# Neural-network predictions for real and hypothetical materials (not first-principles results)

ML-HSE06 with spin–orbit coupling predicts that the Ga0.125In0.875As/In0.4375Al0.5625As0.875P0.125 interface on GaSb(001) (remark: this method failed a lab check) has a hole barrier from the first layer into the second of 0.15 eV.
ML-HSE06 with spin–orbit coupling predicts that the AlSb/Ga0.875Al0.125Sb interface on InP(110) (remark: this method failed a lab check) has a hole barrier from the first layer into the second of -0.38 eV.
ML-HSE06 with spin–orbit coupling predicts that In0.25Ga0.75N/Al0.4375Ga0.5625N on GaN(10−10) (remark: this method failed a lab check) has a hole barrier from the first layer into the second of 0.49 eV.
ML-HSE06 with spin–orbit coupling predicts that the Zn0.875Cd0.125O/GaN interface on GaN(0001) (remark: this method failed a lab check) has a hole barrier from the first layer into the second of 0.18 eV.
ML-HSE06 with spin–orbit coupling predicts that Zn0.625Mg0.375S/ZnSe on Hg0.25Mg0.75S(110) (remark: this method failed a lab check) has a hole barrier from the first layer into the second of -0.86 eV.
ML-HSE06 with spin–orbit coupling predicts that the Al0.0625In0.9375As/Ga0.625Al0.375As interface on GaAs(001) (remark: this method failed a lab check) has a hole barrier from the first layer into the second of 0.50 eV.
ML-HSE06 with spin–orbit coupling predicts that the InAs/In0.375Al0.625As0.375Sb0.625 interface on InAs0.6875Sb0.3125(110) (remark: this method failed a lab check) has a hole barrier from the first layer into the second of -0.17 eV.
ML-HSE06 with spin–orbit coupling gives the Mg0.625Hg0.375Se/GaSb0.6875As0.3125 interface on InP(110) (remark: this method failed a lab check) a hole barrier from the first layer into the second of -1.52 eV.